## amorphous Ra0.7La0.3O1.15 on GaN
ML-r²SCAN with hybrid band edges results
remark: a learned potential made the glass; this method failed a lab check
conduction band offset (Ra0.7La0.3O1.15 minus GaN): 0.83 eV

## LaAl0.75Lu0.25O3/LaGaO3 on LaScO3(001)
an ML model of a dielectric-dependent hybrid with spin–orbit coupling results
remark: this method failed a lab check
valence-band edge of LaAl0.75Lu0.25O3 above that of LaGaO3: 0.22 eV

## NiRh6Pt [C2/m, monoclinic]
ML-DFT (r2SCAN) results
formation energy from the elements: 0.02 eV per atom

## lead thiosilicate(001) [P21/c, monoclinic], from the bulk band edges
ML-r²SCAN+rVV10 results
E_vac − E_VBM: 5.71 eV

## LaMnTeO6 [C2/c, monoclinic], neutral Vac_{O}, μ_O at the O-rich limit
ML-r²SCAN+U results
formation energy E_f: 3.01 eV

## SrMg2(PO4)2 [R-3, rhombohedral]
ML-DFT (r2SCAN) results
mh: 4.3 m0

## CsLiThS3 [Cmcm, orthorhombic]
ML-hybrid DFT (HSE06) results
predicted energy band gap: 3.76 eV

## NbO(VO4) [Pna21, orthorhombic]
ML-hybrid DFT (HSE06) results
predicted energy band gap: 3.32 eV

## TiS2–ML WSe2 interface
ML-r²SCAN+rVV10 with HSE06 band edges results
remark: this method failed a lab check
n-type Schottky barrier: 1.91 eV

## Hg0.1875Cd0.25Mg0.5625Te/Zn0.25Mg0.75Se0.0625Te0.9375 on CdTe(001)
ML-HSE06 with spin–orbit coupling results
remark: this method failed a lab check
conduction-band edge of Zn0.25Mg0.75Se0.0625Te0.9375 above that of Hg0.1875Cd0.25Mg0.5625Te: 0.52 eV

## Ag2CuSeO4 [P-1, triclinic]
ML-r²SCAN+rVV10 results
effective mass of electrons: 3.7 m0

## amorphous Ti0.8Hf0.2O1.45N0.36 on 4H-SiC
ML-r²SCAN with hybrid band edges results
remark: a learned potential made the glass; this method failed a lab check
conduction band offset (Ti0.8Hf0.2O1.45N0.36 minus 4H-SiC): -0.71 eV

## ScAl3N4 [I-42m, tetragonal]
ML-DFT (r2SCAN) results
bulk modulus K: 187 GPa

## SrBaSbF [P21, monoclinic], T/K = 300
ML-DFT (r2SCAN) results
isotope-pure lattice thermal conductivity (LTC): 1.30 W m-1 K-1

## Rb4YAc3S8 [R-3m]
ML-DFT (r2SCAN) results
ε_inf: 4.16

## orthorhombic NiSi(001)/rhombohedral KErS2(0001) interface
ML-r²SCAN+rVV10 with HSE06 band edges results
remark: this method failed a lab check; 4f levels left out
n-type Schottky barrier: 2.96 eV